# A fitted model's guesses for materials that may not exist (not first-principles results)

1. RuZnPd (space group #38): ML-DFT (r2SCAN) magnetisation 0.04 T
2. Ba(110) on RuO2(101) (rutile structure): ML-r2SCAN+rVV10 (remark: this method failed a lab check) contact angle 0 degrees
3. Ge10H10Br4MnSe2 (space group #15): ML-r2SCAN+rVV10 predicted least direct gap slope with log volume 1.6 eV
4. FeBiLaSrO6 (space group #7), at 300 K: ML-r2SCAN+U lattice thermal conductivity (c) 1.9 W/(m K)
5. BaMgAu2Ga (space group I-4m2): ML-DFT (r2SCAN) width of hyperbolic range 0.00 eV
6. Sb4S5At2 (space group #62): ML-r2SCAN+rVV10 hole mass (along c) 1.2 m_e
7. Ir9CuFe2Mg4 (space group #12): ML-DFT (r2SCAN) highest plasma frequency 3.9 eV
8. ZrSc2Au2Sn2 (space group R-3m): ML-DFT (r2SCAN) density 8.9 g/cm³
9. IrInSc3Sr2O11 (space group #2): ML-DFT (r2SCAN) magnetic moment 0.00 μB per atom
10. NaFe2Ni2Cl9 (space group I41/amd): ML-r2SCAN+U shifted to the HSE06 gap refractive index at 589 nm (across c) 1.8
11. Al6Ir3OsPd3Pt2 (space group I4/mmm): ML-DFT (r2SCAN) interband ε2 (1 eV) 33
12. ZnSr8P3Te4 (space group #173): ML-r2SCAN+rVV10 longitudinal sound speed 4.0 km/s
13. CuAl5Mn3Mg4 (space group #147): ML-DFT (r2SCAN) elastic constant (C33) 131 GPa
14. Ga4CdAs4S (space group #14): ML-DFT (r2SCAN) vibrational free energy (100 K) 28 meV/atom
15. SnRh3Ba2 (space group #57): ML-DFT (r2SCAN) plasmonic quality −ε1/ε2 at 633 nm 0.1
16. RbH2N3O9 (space group P1): ML-DFT (r2SCAN) Poisson ratio 0.32